formula  space group  theory  hole density of states mass [m_e]
K2NaCrBr6  P2_1/c, monoclinic  ML-r2SCAN+U+rVV10  6.1
BaAs2O6  C2/m, monoclinic  ML-r²SCAN  6.6
C14H14MnN10  P21/c  ML-r2SCAN+rVV10  11.2
BaIn2I6  R3, rhombohedral  ML-r2SCAN+rVV10  4.2
Sr3ZnSi2  P2_1/c, monoclinic  ML-r²SCAN  2.16
NaVWO6  Cm, monoclinic  ML-r²SCAN  8.3
Li3V2(NbO4)3  P21/c  ML-r2SCAN+U  10.9
ZnB4O4H2S6  P-1  ML-r2SCAN+rVV10  3.33
C10H10TlTaO3  C2, monoclinic  ML-r2SCAN+rVV10  6.4
YWN3  Cmme  ML-r²SCAN  1.79
Ca2SrVO6  P2_1/m, monoclinic  ML-r²SCAN  6.3
BaTiS3  Pm-3m, cubic  ML-r2SCAN+rVV10  1.84
dioptase (CuSiO3·H2O)  -  ML-r²SCAN  12.9
NbO(CrO4)  Pna2_1, orthorhombic  ML-r²SCAN  6.1
Na2GeI6  R-3, rhombohedral  ML-r2SCAN+rVV10  4.2
GaF3  P-1, triclinic  ML-r2SCAN+U+rVV10  14.5